At the ML-r2SCAN+rVV10 with HSE06 band edges level, Fm-3m LiI(100) on P41212 SiO2(100) shows a valence-band edge of LiI above that of SiO2 of 3.1 eV.

At the ML-r2SCAN meta-GGA level, melt-quenched amorphous Ti25.2Pb8Bi3.3O63.4 (remark: a learned potential made the glass) shows a static dielectric constant ε0 of 30.

According to ML-HSE06 hybrid DFT, Zr4SiGeO12 in R-3c has an optical permittivity ε_opt of 4.4.

According to ML-r2SCAN meta-GGA, Ni3Ir2 in C2221 has an ωp of 3.8 eV.

According to ML-r2SCAN+rVV10, melt-quenched amorphous antimony-tellurium-sulfur (57 at.% Sb, 18 at.% Te and 25 at.% S) (remark: a learned potential made the glass) has a formation energy of 0.0 eV atom⁻¹.

According to ML-r2SCAN meta-GGA, Os5Co7 in I4/m has a shear modulus G of 131 GPa.

At the ML-r2SCAN meta-GGA level, palladium monoselenide in P42/mmc shows a conduction-band effective mass of 0.4 m_e.

According to ML-r2SCAN, without spin-orbit coupling, over all directions, In8Al16AsN23 in Pm has a conduction-band effective mass of 0.3 m_e.

According to ML-r2SCAN meta-GGA, the (10-12) surface of U2MgS3 in P-3m1 has a γ_surf of 0.7 J m⁻².

At the ML-r2SCAN with hybrid band edges level, amorphous Lu2O3 on InAlAs2 (remark: a learned potential made the glass; this method failed a lab check) shows a CBO (Lu2O3 minus InAlAs2) of 1.6 eV.

At the ML-r2SCAN+rVV10 level, Ni(111) on HfGeO4(112) (scheelite structure) (remark: this method failed a lab check) shows an interfacial work of separation of 1.9 J m⁻².

According to ML-r2SCAN meta-GGA, the (01-18) surface of Ti7MoN8 in R3m has a work function Φ of 3.0 eV.

According to ML-r2SCAN+rVV10 with HSE06 band edges, ML BiOBr/Cu3Au(111) (remark: this method failed a lab check) has a ΦBn of -0.3 eV.

At the ML-r2SCAN meta-GGA level, Ca3Au on top of a-HfSiO4 (remark: a learned potential made the glass; this method failed a lab check) shows a metal gate effective work function of 3.7 eV.

At the ML-r2SCAN+rVV10 level, amorphous In48Zn38Sn14 oxide (remark: a learned potential made the glass) shows a formation energy of -1.7 eV atom⁻¹.

At the ML-r2SCAN meta-GGA level, LaC6 in P63/mmc shows an ωp of 6.0 eV.